This document contains no calculations or measurements, only machine-learned estimates of what each named method would give. Some random noise has been added.

With the estimated HSE functional, the incremental interstitial binding energy for the defect in diamond-cubic Ge (Fd-3m) made by adding a single sodium interstitial to a monovacancy with three Si substituted in its first shell (remark: all defects neutral) works out to 1.2 eV.
The estimated HSE value of the complex binding energy (neutral defects, > 0 is attractive) for the B-Nb pair (B<sub>Si</sub>–Nb<sub>Ge</sub>) in zincblende Si<sub>0.5</sub>Ge<sub>0.5</sub> (F-43m, alloy with ordered site occupancy) is 1.6 eV.
At the estimated HSE level, the total cluster binding energy for a vacant site bordered by one S and one Zn in substitutional positions in diamond cubic Si (Fd-3m) (remark: all defects neutral) is 4.89 eV.
Density functional theory with estimated HSE puts the binding energy E_b for neutral defects (> 0 is attractive) for a pair made of oxygen incorporated on the germanium sublattice and interstitial platinum in zinc-blende SiGe (long-range-ordered alloy) at 2.5 eV.
For diamond-cubic Ge (Fd-3m) containing the Cu_i defect attached to a vacant site bordered by two Sn in substitutional positions, estimated HSE gives the neutral-interstitial binding energy as 2.57 eV.
Estimated HSE | a vacancy whose nearest neighbours include three S in diamond cubic Si (Fd-3m) with one copper atom in an interstitial position attached | sequential binding energy (energy with which the preformed neutral cluster holds one further neutral interstitial) | 2.1 eV
Property: association energy for neutral pair from neutral constituents (positive means attraction); system: Y on Ge's site next to interstitial vanadium in zinc-blende SiGe (F-43m, an ordered alloy); estimated HSE value: 1.8 eV.
